Output of a DFT surrogate for materials that may not exist (not calculations)

CsSrYBr$_6$ (cesium strontium yttrium bromide) (P-31c) by ML-r²SCAN+rVV10 → energy separation to the next conduction band 0.00 eV